# Properties predicted by machine learning for materials that may not exist (not first-principles results)

Cu3V2O8 (P-1), (011) surface, from the bulk band edges by ML-r2SCAN -> ionization energy 6.8 eV
VAlSrO5 (C2/c), (100) surface, from the bulk band edges by ML-HSE06 -> ionization energy 7.5 eV
NiGeS3 (C2/m), (001) surface, from the bulk band edges by ML-HSE06 -> ionization energy 6.7 eV
rubidium monoxide (I-42d), (110) surface, from the bulk band edges by ML-HSE06 -> ionization energy 2.5 eV
CsYP2Se5S2 (C2), (10-1) surface, from the bulk band edges by ML-r²SCAN+rVV10 -> ionization energy 5.8 eV
SrHfCrGe2O8 (P-1), (010) surface, from the bulk band edges by ML-r²SCAN+U -> ionization energy 4.6 eV
Sr3ScAs3 (P21/c), (100) surface, from the bulk band edges by ML-r²SCAN+rVV10 -> ionization energy 3.9 eV
MgHgS2 (P3m1), (11-20) surface, from the bulk band edges by ML-HSE06 -> ionization energy 6.3 eV
Cs2MoO3S (C2/m), (100) surface, from the bulk band edges by ML-HSE06 -> ionization energy 5.2 eV
Be4Te3Se (I-42m), (102) surface, from the bulk band edges by ML-r²SCAN+rVV10 -> ionization energy 5.6 eV
Nd4Ge3S12 (R3c), (11-20) surface, from the bulk band edges by ML-HSE06 (remark: 4f levels left out) -> ionization energy 6.7 eV
TaSnGaO6 (P4_2nm), (100) surface, from the bulk band edges by ML-HSE06 -> ionization energy 9.2 eV
Mg5TeSe4 (I4), (130) surface, from the bulk band edges by ML-HSE06 -> ionization energy 5.3 eV
Nb2BaCO8 (C2/m), (010) surface, from the bulk band edges by ML-HSE06 -> ionization energy 8.2 eV
ZnCdTe2 (Pmc2_1), (010) surface, from the bulk band edges by ML-r²SCAN+rVV10 -> ionization energy 5.4 eV
HfCu2O3 (C2/m), (11-1) surface, from the bulk band edges by ML-HSE06 -> ionization energy 5.8 eV